Please note that all values here are machine-learned estimates of the indicated method's results, not actual calculations or measurements. Some random noise has been added.

Our estimated HSE06 estimate of the neutral binding energy (referenced to the two isolated neutral defects, positive if pairing is favoured) for one Cl atom in place of a host Se atom immediately neighbouring Ni substituting for Mo in MoSe2 monolayer is 2.4 eV.
In this work, the binding energy (positive if they attract) (between neutral defects) for a F_Te-Naᵢ pair in cubic CdTe at the estimated HSE06 level is about 0.7 eV.
The estimated r2SCAN number for the segregation energy per atom (most stable interface position minus a position inside the semiconductor) of NiSi on SiGe(001) with a substitutional Zn atom at the interface (remark: an idealized interface) is -0.94 eV.
Within the estimated r2SCAN approximation, the relaxed work of separation (impurity left on the energetically preferred surface) for Sn(100) on C-ended tungsten carbide-structured WC(0001) with Si at 0.90 monolayer coverage between them (remark: not checked against measurements) takes the value about 1.2 J m-2.
The estimated r2SCAN result for the relaxed separation energy per unit area of an overlayer of Sr(111) on N-ended ε-Fe2N-structured Ta2N(-12-11) with F at 1.57 monolayer coverage at the buried interface (remark: not checked against measurements) is 1.11 J m-2.
The estimated HSE06 number for the attachment energy (one extra neutral interstitial joining a neutral cluster, positive if bound) of silicon-I containing a single Li interstitial attached to the N2V complex is about 2.2 eV.
